hexagonal PtCo4B in P6/mmm, hexagonal; ML-DFT-r2SCAN; visible light transmittance of a 10 nm film 20 %